Estimated by a model fitted to DFT

| formula | symmetry | case | theory | remark | result |
|---|---|---|---|---|---|
| zinc-blende BAs | - | Re_B-H_i pair | ML-estimated HSE06 | shallow levels aren't counted | ε(+1/0) referenced to the valence band edge 1.15 eV |
| 4H-SiC | - | substitutional As on the Si site and an extra Li atom between lattice sites side by side | ML-HSE06 | shallow levels aren't counted | thermodynamic +2/0 level above the valence band 2.41 eV |
| wurtzite GaN | - | Ca substituting for Ga immediately neighbouring Sr occupying one Ga site | estimated HSE06 | - | reaction energy gain for Ca_Ga(0) + Sr_Ga(0) → Ca_Ga–Sr_Ga(0) 0.4 eV |
| InGaAs2 | - | Sn interstitial in the 0 charge state, ordered zinc-blende | surrogate HSE06 | - | diffusion barrier 0.58 eV |
| β-Ga2O3 | - | nearest-neighbour pair of the V_Ga defect and a single Na interstitial | ML-HSE06 | shallow levels aren't counted | transition level above valence band (0/-1) 1.38 eV |
| hafnon (HfSiO4) | - | Mo on Hf's site next to interstitial H | estimated HSE06 | - | binding energy (positive if they attract) (between neutral defects) 2.09 eV |
| Hf0.5Zr0.5O2 in hafnia's polar orthorhombic form, with Hf and Zr in alternate (001) planes | - | As_O-La_Hf complex | ML-predicted HSE06 | - | energy lowering upon pairing, As_O(+1) + La_Hf(-1) → As_O–La_Hf(0) 0.59 eV |
| argutite (GeO2) | - | N on O's site next to Zn on Ge's site | ML-estimated HSE06 | - | complex binding energy with E_F at mid-gap 0.04 eV |
| rock-salt TaC | - | Cr_C-V_C pair | ML-predicted r2SCAN | - | hopping barrier for long-range diffusion 4.33 eV |
| diamond-cubic Ge | - | C_Ge-Zn_Ge complex | surrogate HSE06 | - | binding energy of the pair in charge state -2 0.4 eV |
| polar orthorhombic HfO2 | Pca21 | substitutional Nb on the Hf sublattice beside F in place of one O atom | estimated HSE06 | - | binding energy (positive if they attract) (Fermi level at the conduction band's bottom) 0.56 eV |
| CaF2 | - | mobile interstitial Mo, q = 0, fluorite-type | ML-r2SCAN | - | migration enthalpy 1.31 eV |
| Nb | Im-3m | Mg substituting Nb and migrating via a Nb vacancy, bcc | surrogate r2SCAN | - | migration enthalpy 0.9 eV |
| alpha-Al2O3 | R-3c | Lu-on-Al substitution as a nearest neighbour of a single C atom replacing O | ML-HSE06 | shallow levels aren't counted | E(-1/-2) − E_VBM 5.05 eV |
| zircon-type ZrSiO4 | - | Cl_O-Cr_i complex | ML-estimated HSE06 | - | charge-neutral pair binding energy 1.09 eV |
| zinc-blende ZnSe | - | Ga(i) with charge +3 | ML-HSE06 | - | migration enthalpy 1.32 eV |
| c-In2O3 | - | lutetium substituting for indium next to sulfur in place of one oxygen atom | ML-HSE06 | - | pair binding energy at total charge +2 0 eV |
| WS2 | P63/mmc | P_int carrying total charge +3, bulk 2H | ML-r2SCAN | - | activation energy for migration 1.37 eV |
| monoclinic ZrO2 | P21/c | Nb on Zr's site next to Zn on Zr's site | surrogate HSE06 | shallow levels aren't counted | charge transition level (-2/-3) below the conduction band minimum 0.39 eV |
| zinc-blende SiGe | F-43m | one Na atom in place of a host Si atom next to a single Ge atom replacing Si, an ordered alloy | ML-estimated HSE06 | shallow levels aren't counted | 0/-1 ionization level above the VBM 0.31 eV |
| MoS2 | P63/mmc | interstitial Ru atom, q = +2, bulk 2H | ML-predicted r2SCAN | - | activation energy for migration 1.32 eV |
| rutile TiO2 | P42/mnm | Mo atom occupying a Ti site paired with a H_i interstitial | ML-predicted HSE06 | - | binding energy (positive if they attract) (Mo_Ti(+1) + H_i(+1) → Mo_Ti–H_i(+2)) -0.03 eV |
| hexagonal La2O3 | - | Hf on La's site next to P on O's site | surrogate HSE06 | - | charge-conserving binding energy for Hf_La(-1) + P_O(-1) → Hf_La–P_O(-2) 0.75 eV |
| cubic BN | - | La on the B sublattice in the first coordination shell of Na at a site normally held by B | estimated HSE06 | - | complex binding energy, La_B(0) + Na_B(0) → La_B–Na_B(0) 2.02 eV |
| cubic diamond (C) | - | F_i defect and a single S atom replacing C side by side | ML-HSE06 | - | binding energy (positive if they attract) (S_C(0) + F_i(-1) → S_C–F_i(-1)) 1.03 eV |
| wurtzite ZnO | - | Al in interstitial configuration in charge state +1 | ML-r2SCAN | - | rate-limiting migration barrier 1.19 eV |
| cubic Y2O3 | Ia-3 | Mo on Y's site next to a vacancy of Y | estimated HSE06 | - | pair binding energy at total charge -2 1.14 eV |
| zinc-blende GaP | - | Hf on Ga's site next to Te on P's site | surrogate HSE06 | - | charge-neutral pair binding energy -0.19 eV |
| zinc-blende InP | F-43m | Ga_In-P_In complex | ML-estimated HSE06 | shallow levels aren't counted | +2/+1 level relative to the VBM 0.95 eV |
| diamond cubic Si | Fd-3m | Co interstitial paired with a single Lu atom replacing Si at nearest-neighbour distance | ML-HSE06 | - | neutral binding energy 1.39 eV |
| α-quartz SiO2 | - | Re_Si-Y_Si complex | ML-estimated HSE06 | - | neutral complex dissociation energy 3.73 eV |
| WSe2 | P63/mmc | Sc_i [+3], bulk 2H | ML-estimated r2SCAN | - | migration barrier 1.39 eV |